Approximate values: calculated results with some random noise added.

We consider a germanium-for-indium substitution next to the fluorine interstitial in bixbyite indium oxide (remark: Ge_In–F_i can rearrange into a lower defect), for which the approximate r2SCAN meta-GGA (+/0) charge transition level above the VBM is -0.4 eV.
Approximate r2SCAN meta-GGA | a missing nitrogen atom next to the hydrogen interstitial in alpha-gallium nitride (remark: the atom fills the vacancy) | (2+/0) charge transition level above the VBM | 1.81 eV
System: an aluminum–oxygen divacancy in theta-alumina; functional: approximate r2SCAN meta-GGA; (+/0) charge transition level above the VBM: about -0.24 eV.
The short answer is that the approximate PBE0 (0/2−) charge transition level above the VBM for a calcium-for-hafnium substitution next to a sulfur-for-oxygen substitution in baddeleyite-type hafnium oxide is 2.9 eV.
We consider substitutional zinc next to the sodium interstitial in diamond cubic silicon (No. 227) (remark: at or just beyond a band edge in HSE06), for which the approximate r2SCAN meta-GGA (+/0) charge transition level above the VBM is -0.16 eV.
If approximate PBE0 is used for interstitial H next to interstitial H in theta-Al2O3 (C2/m), the resulting (2+/0) charge transition level above the VBM is 3.6 eV.
In the case of antisite carbon on the silicon sublattice next to the nitrogen interstitial in 4H-silicon carbide (remark: C_Si–N_i(+1) can rearrange into a lower defect; the host may rearrange around C_Si–N_i(+1); C_Si–N_i(0) can rearrange into a lower defect; C_Si–N_i can rearrange into a lower defect), the (+/0) charge transition level above the VBM from approximate r2SCAN meta-GGA is 1.27 eV.
Checked the approximate PBE0 (0/−) charge transition level above the VBM for C on O's site next to Mg on Si's site in α-quartz SiO2 (P3221) and got 5.43 eV.
What does approximate r2SCAN meta-GGA give for the (−/2−) charge transition level above the VBM of a strontium-for-hafnium substitution next to a tungsten-for-hafnium substitution in monoclinic hafnium oxide (No. 14)? about 3.20 eV.
With exchange and correlation described by approximate PBE0, the (2+/+) charge transition level above the VBM for Ti on Hf's site in HfO2 (Pca21) (remark: the host may rearrange around Ti_Hf(+2)) is 0.7 eV.
Going by approximate r2SCAN meta-GGA, the (−/2−) charge transition level above the VBM for the phosphorus–vacancy pair (E center) in alpha-germanium should be 0.4 eV.
For C vacancy in C (Fd-3m), approximate HSE06 hybrid DFT gives the (−/2−) charge transition level above the VBM as 5.23 eV.
The (5+/4+) charge transition level above the VBM obtained with approximate r2SCAN meta-GGA for Hf on Zr's site next to N on O's site in monoclinic ZrO2 (P21/c) (remark: Hf_Zr–N_O(+5) may not be converged) is 0.25 eV.
